Within ML-r2SCAN, Bi3In on amorphous ZrO2 (remark: a learned potential made the glass) is found to have a rigid work of separation of 0.33 J m-2.
Within ML-r2SCAN, a RhTi/a-ZrO$_{2}$ gate stack, interfacial oxygen 4.5 nm⁻² (remark: a learned potential made the glass) is found to have a rigid work of separation of 3.95 J m-2.